Machine-learning estimates (not calculations):

compound, space group, system, functional, remark, result
Ba5Ca4Mg2, Pbam, (201) facet, ML-r2SCAN, -, surface energy per unit area 0.40 J/m2
Au3Ca/a-ZrO2, -, -, ML-r2SCAN, a learned potential made the glass; this method failed a lab check, effective metal work function 3.82 eV